Surrogate-model predictions

1. P21/m TaSe3(10-1) on P-3m1 Ni2In3(01-11): ML-estimated r²SCAN+rVV10 interface separation energy 0.62 J/m²
2. Ni3Ge (100) on top of SrRuO3 (010): ML-estimated r²SCAN+rVV10 interface separation energy 3.73 J/m²